Approximate values: calculated results with some random noise added.

Evaluating the binding energy of the complex (energy cost of separating the pair) for neutral defects for the complex formed by a substitutional silicon dopant and a substitutional sulfur dopant in cubic diamond (C) with approximate DFT-HSE06 gives about 0.24 eV.
Here the transition level ε(0/+1) measured from the VBM for Ca on Ga's site next to interstitial H in beta-Ga2O3 (C2/m) is given by approximate PBE0 as about 1.01 eV.
Estimated binding energy of the complex (energy cost of separating the pair) for Ti_Hf⁻² + V_Hf⁻⁴ → (Ti_Hf-V_Hf)⁻⁶ for Ti on Hf's site next to a vacancy of Hf in HfO2 (Pca21) (remark: Ti_Hf–v_Hf(-6) may not be converged; Ti_Hf–v_Hf can rearrange into a lower defect; v_Hf(-4) may not be converged; v_Hf can rearrange into a lower defect) (approximate DFT-r2SCAN): -1.11 eV.
The approximate DFT-r2SCAN number for the segregation energy per point defect of a Σ9(221) grain boundary in Ir with P in hole 1 is -1.95 eV.
Modelling Mg on In's site next to a vacancy of In in bixbyite In2O3 (Ia-3) (remark: Mg_In–v_In(-4) may not be converged) with approximate DFT-HSE06, one finds that the transition level ε(-4/-3) measured from the VBM is about 2.95 eV.
Estimated energy barrier for migration within the (0 0 1) plane for migration of the Co_Ta–V_Ta pair in WC-type TaN (No. 187) (approximate DFT-r2SCAN): 2.90 eV.
Approximate DFT-r2SCAN predicts the 3D migration barrier for migration of the In_Rh–V_Rh pair in fcc Rh (No. 225) to be 1.7 eV.
For reference, the approximate DFT-r2SCAN maximum E_saddle among steps that move the dopant for migration of the O_C–V_C pair in rock-salt TaC (No. 225) is 1.2 eV.
Next is S on O's site next to Zr on Ga's site in beta-Ga2O3 (C2/m), where approximate DFT-HSE06 puts the binding energy of the complex (energy cost of separating the pair) for neutral defects at about -0.87 eV.
Here the binding energy of the complex (energy cost of separating the pair) for neutral defects for the complex formed by phosphorus incorporated on the tellurium sublattice and phosphorus incorporated on the tellurium sublattice in ZnTe (No. 216) is given by approximate DFT-HSE06 as 0.30 eV.
Q: What is the approximate r2SCAN+rVV10 with HSE06 band edges conduction band offset (FeP₂ relative to CdSe) for Pnnm FeP2(010) on P63mc CdSe(10-10)? A: about 0.8 eV.
System: a bilayer with BiOCl on top of SrFI (remark: this method failed a lab check: barrier for holes); functional: approximate r2SCAN+rVV10 with HSE06 band edges; valence band offset (SrFI relative to BiOCl): 0.71 eV.
With exchange and correlation described by approximate DFT-r2SCAN, the segregation free energy at grain boundaries (ΔF_seg) for the W(Al) alloy at 400 K is -0.62 eV.
In the case of the F-43m CdTe(110)/Pnma CaTiO₃(001) interface, the ideal work of separation from approximate r2SCAN+rVV10 is 0.58 J m⁻².
Here the unrelaxed interfacial cleavage energy for Pt(110)/1L-PtSe₂ is given by approximate r2SCAN+rVV10 as 2.10 J m⁻².
Based on approximate DFT-HSE06, the binding energy of the complex (energy cost of separating the pair) for neutral defects for the complex formed by a vacancy on the gallium sublattice and silicon incorporated on the gallium sublattice in wurtzite GaN is estimated at 3.08 eV.
With the approximate r2SCAN (VASP, relaxed) functional, the electron SBH shift for an amorphous Ti₀.₅₀Si₀.₅₀ contact on Si (wide sample 4) with Sn in place of the Si atom at site 22 in the film (adjacent to 8 Ti and 2 Si) works out to about 0.1 eV.
